Estimates for ideal, clean interfaces

* InBi(001) [P4/nmm] grown on Si₂CN₄(100) [Aea2]: surrogate r2SCAN+rVV10 (remark: this method failed a lab check: work of separation) interface separation energy 0.5 J m⁻²
* Ni(111) deposited on Ni₂Si(210) (Co2Si type): surrogate r2SCAN+rVV10 (remark: this method has passed no lab check, and failed one on pairs that react) work of interfacial separation per unit area 4.5 J m⁻²